{"formula": "CaGaGe (calcium gallium germanide)", "sg": "Pnma, no. 62", "xc": "ML-DFT-r2SCAN", "elastic stiffness constant C66 [GPa]": 34.7}
{"formula": "Rb2Te3F7", "sg": "P-1, no. 2", "case": "temperature: 300 K", "xc": "ML-DFT-r2SCAN", "thermal diffusivity α (lattice only) [mm²/s]": 0.367}
{"formula": "YAg2In2 intermetallic", "sg": "I4/mmm, no. 139", "xc": "ML-DFT-r2SCAN", "absorptive part of the interband relative permittivity at 0.5 eV": 42.2}
{"formula": "Na2Ge2O5", "sg": "Pbca, no. 61", "xc": "ML-r²SCAN shifted to the HSE06 gap", "long-wavelength birefringence": 0.0137}